In place of calculations or measurements, all entries below give a machine-learned model's estimate of what the named method would yield. Some random noise has been added.

In surrogate r²SCAN, the interface segregation energy associated with the Sn/Si (111) interface with the Al_Si substitutional defect (remark: an idealized interface) is -0.9 eV.
Surrogate r²SCAN predicts the best-site segregation energy for interstitial Ag at the SiGe (110) face beneath a layer of Hf$_4$CuSi$_4$ (remark: an idealized interface) to be about -2.5 eV.
In this work, the segregation energy (final minus initial energy as the dopant leaves the semiconductor interior for the best interface site) for one S atom in an interstitial position at the interface of Ge (110) with an overlayer of MoSi$_2$ (remark: an idealized interface) at the surrogate r²SCAN level is -1.7 eV.
Q: What is the surrogate r²SCAN segregation energy (energy change on moving the dopant from inside the semiconductor to its most stable interface site) for substitutional Bi on the Si site in the interfacial region of TiIr (relaxed from COD 1523519)/Si (110) (remark: an idealized interface)? A: -1.6 eV.
